Estimated by a model fitted to DFT

Calculations on Lu on In's site next to O on P's site in zinc-blende InP [F-43m] with surrogate HSE yield an E$_{bind}$ for $\mathrm{Lu_{In}}^{0}$ + $\mathrm{O_{P}}^{0}$ → ($\mathrm{Lu_{In}}$-$\mathrm{O_{P}}$)$^{0}$ (> 0 is attractive) of 0.57 eV.